Q: What does ML-r2SCAN with HSE06 band edges give for C_O in Bi2Si3O9 (P63/m) (remark: further charges may be stable)?
A: The trap level Et − Ev (0/-1) is 2.70 eV.

Task: estimate the ML-HSE06 result for F_O in ordered Sn0.25Ge0.75O2 (Immm) (remark: further charges may be stable).
Answer: trap level Et − Ev (0/-1) 3.55 eV

Q: What does ML-r2SCAN with HSE06 band edges give for Si_Sc in Sc2Si2O7 (Fd-3m) (remark: further charges may be stable)?
A: The trap level Et − Ev (0/-1) is 5.33 eV.

Task: estimate the ML-DD-RSH-CAM result for V_Cd in Cd5Zn7Se8S4 (P1) (remark: further charges may be stable).
Answer: trap level Et − Ev (0/-1) 1.06 eV

Task: estimate the ML-r2SCAN with HSE06 band edges result for Co_Mg in MgZn2Se3 (Cc) (remark: further charges may be stable).
Answer: trap level Et − Ev (0/-1) 2.65 eV

Task: estimate the ML-HSE06 result for Cs_Sb in Cs3Ag3Sb2 (R-3m) (remark: further charges may be stable).
Answer: trap level Et − Ev (0/-1) 1.28 eV

Task: estimate the ML-r2SCAN with HSE06 band edges result for Mo_Tc in KTcO4 (I41/a) (remark: further charges may be stable).
Answer: trap level Et − Ev (0/-1) 2.52 eV

Q: What does ML-DD-RSH-CAM give for Fe on Be's site in Be2Ge2As3P (C2) (remark: further charges may be stable)?
A: The trap level Et − Ev (0/-1) is 1.24 eV.